Rough figures, taken from calculations and perturbed at random.

[approximate HSE06 + SOC] The valence band offset ΔE<sub>v</sub> (positive if lower in AlP) for AlAs<sub>0.375</sub>P<sub>0.625</sub>/AlP, pseudomorphic on AlAs<sub>0.375</sub>P<sub>0.625</sub>(001) is 0.31 eV.
With the approximate r²SCAN functional, the upper limit of the migration energy for three-dimensional diffusion for Be hopping between interstitial positions in bulk 2H-WSe<sub>2</sub> (charge state +2) works out to 2.75 eV.
Approximate HSE06 | Au on Si's site next to Ga on Si's site in diamond cubic Si (Fd-3m) | binding energy (Au<sub>Si</sub><sup>1-</sup> + Ga<sub>Si</sub><sup>1-</sup> ⇌ (Au<sub>Si</sub>-Ga<sub>Si</sub>)<sup>2-</sup>, energy released on pairing) | 0.3 eV
Density functional theory with approximate r²SCAN+rVV10 with HSE06 band edges puts the conduction band offset ΔE<sub>c</sub> (positive if lower in SnS) for the 2D heterostructure HfSSe/SnS at about -1.73 eV.
Density functional theory with approximate r²SCAN (Ansatz, unrelaxed, cells: 4) puts the bulk-to-site segregation energy for substitutional P on Si site 1 of plane 1, with 4 Si nearest neighbors, in sample 3 of an amorphous Ti<sub>0.33</sub>Si<sub>0.67</sub> contact to Si at about -0.7 eV.
For the O–O complex (O<sub>P</sub>–O<sub>P</sub>) in cubic GaP (remark: the host may rearrange around O_P–O_P(0)), approximate HSE06 gives the binding energy (O<sub>P</sub><sup>0</sup> + O<sub>P</sub><sup>0</sup> ⇌ (O<sub>P</sub>-O<sub>P</sub>)<sup>0</sup>, energy released on pairing) as about 1.4 eV.
The approximate HSE06 functional places the binding energy (neutral defects, energy released on pairing) for the Ga–Bi complex (Ga<sub>Ge</sub>–Bi<sub>Ge</sub>) in diamond-cubic Ge (No. 227) at about 0.71 eV.
The trap depth E<sub>c</sub> − E<sub>t</sub> (1-/2-) obtained with approximate HSE06 for the N–N complex (N<sub>Se</sub>–N<sub>Se</sub>) in 2H-WSe<sub>2</sub> (No. 194) (remark: N_Se–N_Se(-1) has its parts in two layers; N_Se–N_Se(-2) has its parts in two layers) is 1.03 eV.
